Estimates for ideal, clean interfaces

ZnGeN$_{2}$(010)/AlInN$_{2}$(010) [wurtzite (10-10)] junction | ML-predicted r2SCAN+rVV10 | work of separation: 2.22 J/m²
Pd$_{4}$Se(100)/Na(111) junction | ML-predicted r2SCAN+rVV10 | work of separation: 1.95 J/m²
Fm-3m TiC(100) on Fm-3m Ca(111) | ML-predicted r2SCAN+rVV10 | work of separation: 1.78 J/m²
NbAu$_{2}$(11-20)/BaNb$_{7}$O$_{9}$(001) junction | ML-predicted r2SCAN+rVV10 | work of separation: 1.76 J/m²
Ni(100)/SrMg$_{2}$Bi$_{2}$(10-11) junction | ML-predicted r2SCAN+rVV10 (remark: this method failed a lab check: work of separation) | work of separation: 1.79 J/m²
WTe$_{2}$(001)/Co$_{2}$Si(100) junction | ML-predicted r2SCAN+rVV10 | work of separation: 1.68 J/m²
Ni$_{3}$Sn$_{4}$(100)/HfSi(001) junction | ML-predicted r2SCAN+rVV10 | work of separation: 2.8 J/m²
Pm-3n V3Sn(100) on I222 Ag2BaSnS4(001) | ML-predicted r2SCAN+rVV10 (remark: this method failed a lab check: work of separation) | work of separation: 2.43 J/m²
hexagonal Co(10-10)/NbSe$_{2}$(0001) junction | ML-predicted r2SCAN+rVV10 | work of separation: 1.47 J/m²
Ta$_{5}$Ge$_{3}$(101)/Ti$_{3}$Al(0001) junction | ML-predicted r2SCAN+rVV10 | work of separation: 4.25 J/m²
Mo(110) in contact with TiSi$_{2}$(111) (C49 structure) | ML-predicted r2SCAN+rVV10 (remark: this method has passed no lab check, and failed one on pairs that react) | work of separation: 4.24 J/m²
Bi(0001)/XeF$_{2}$(101) junction | ML-predicted r2SCAN+rVV10 (remark: this method failed a lab check: work of separation) | work of separation: 0.24 J/m²
Nb$_{5}$Se$_{4}$(110)/Al(110) junction | ML-predicted r2SCAN+rVV10 | work of separation: 1.05 J/m²
Pnma TiB(001) on F-43m CuI(110) | ML-predicted r2SCAN+rVV10 (remark: this method failed a lab check: work of separation) | work of separation: 1.68 J/m²
I4/mmm HfH2(112) on P213 ZrOS(110) | ML-predicted r2SCAN+rVV10 (remark: this method failed a lab check: work of separation) | work of separation: 1.98 J/m²
hexagonal YSi$_{2}$(10-10)/CuBSe$_{2}$(110) junction | ML-predicted r2SCAN+rVV10 (remark: this method failed a lab check: work of separation) | work of separation: 0.54 J/m²
R-3c LaCuO3(10-14) on P-3m1 Er2O2Se(01-11) | ML-predicted r2SCAN+rVV10 (remark: this method failed a lab check: work of separation) | work of separation: 1.16 J/m²
SrMg(110)/NbTe$_{2}$(20-1) junction | ML-predicted r2SCAN+rVV10 | work of separation: 1.41 J/m²
Ru(0001)/AlInN$_{2}$(010) [wurtzite (10-10)] junction | ML-predicted r2SCAN+rVV10 (remark: this method failed a lab check: work of separation) | work of separation: 2.71 J/m²
In(001)/YbHg(100) junction | ML-predicted r2SCAN+rVV10 | work of separation: 1.95 J/m²
Pb(111) in contact with Y$_{2}$Si$_{2}$O$_{7}$(110) (thortveitite structure) | ML-predicted r2SCAN+rVV10 (remark: this method failed a lab check: a work of adhesion's change between two substrates) | work of separation: 0.46 J/m²
HfSiS(001)/Na$_{3}$OCl(110) junction | ML-predicted r2SCAN+rVV10 (remark: this method failed a lab check: work of separation) | work of separation: 0.33 J/m²
Ti(0001) in contact with Y$_{2}$SiO$_{5}$(001) (X2 oxyorthosilicate structure) | ML-predicted r2SCAN+rVV10 (remark: this method failed a lab check: a work of adhesion's change between two substrates) | work of separation: 1.81 J/m²
Pt(100)/PrNbO$_{4}$(22-1) junction | ML-predicted r2SCAN+rVV10 (remark: this method failed a lab check: work of separation) | work of separation: 1.5 J/m²